Wherever a method is named below, the value is a machine-learned estimate of what it would give, not a calculation or measurement. Some random noise has been added.

The ML-estimated r²SCAN result for the dopant segregation energy (best interface site relative to the semiconductor interior, negative if the interface is preferred) of the C-on-Si substitution at the interface of silicon(111) with an overlayer of pentatungsten trisilicide (W5Si3 type) (remark: an idealized interface) is -0.78 eV.
System: one W atom in an interstitial position at the interface of Y2Au on germanium(001) (remark: an idealized interface); functional: ML-estimated r²SCAN; interface segregation energy (referenced to the dopant inside the semiconductor, negative if the best interface site attracts it): -2.38 eV.
Question: For an interface between ScRh3 and silicon(110) containing a substitutional As atom (remark: an idealized interface), what is the segregation energy per dopant atom in ML-estimated r²SCAN? Answer: -0.9 eV.
Within ML-estimated r²SCAN, the segregation energy (best interface site versus semiconductor bulk, negative values favour pile-up) for the Cl interstitial at the interface between scandium phosphide (relaxed from COD 2310238) and silicon(001) (remark: an idealized interface) comes to -4.55 eV.
As for a single N interstitial placed at the beryllium-on-germanium(111) interface (remark: an idealized interface), the segregation energy (final minus initial energy as the dopant leaves the semiconductor interior for the best interface site) with ML-estimated r²SCAN comes out at about -2.5 eV.
The ML-estimated r²SCAN value of the segregation energy per atom (most stable interface position minus a position inside the semiconductor) for the Cu_i defect at an interface site in the palladium monosilicide (MnP type)/SiGe(110) stack (remark: an idealized interface) is -1.63 eV.
